Values estimated by a neural network for real and hypothetical materials (not simulated directly).

[ML-DFT-HSE06] Hf5O2N4I4 (space group P-3m1): estimated Eg^dir = 2.30 eV
[ML-r²SCAN+rVV10] Rb2TiP2 (space group Ibam): estimated Eg^dir = 0.70 eV
[ML-HSE06+D3] SbFSnSe2 (space group P21/c): estimated Eg^dir = 1.36 eV
[ML-DFT-HSE06] CsRbTlAlO4 (space group I-4): estimated Eg^dir = 3.40 eV
[ML-r²SCAN+rVV10] Rb3SbTe4 (space group R3c): estimated Eg^dir = 0.92 eV
[ML-DFT-HSE06] Ca3Sn2O7 (space group Cmcm): estimated Eg^dir = 4.46 eV
[ML-DFT-HSE06] GaInGeSe4 (space group P21/c): estimated Eg^dir = 2.01 eV
[ML-DFT-HSE06] Rb2MoO2F4 (space group Cm): estimated Eg^dir = 5.08 eV
[ML-DFT-HSE06] Sn5Ta3O12F (space group P63/m): estimated Eg^dir = 3.44 eV
[ML-r²SCAN+rVV10] BaRa3Li7ScP6 (space group C2): estimated Eg^dir = 1.47 eV
[ML-DFT-HSE06] K(H2SO4)(HSO4) (space group P21/c): estimated Eg^dir = 7.91 eV
[ML-DFT-r2SCAN] Ca6GaN5 (space group P63/mcm): estimated Eg^dir = 0.96 eV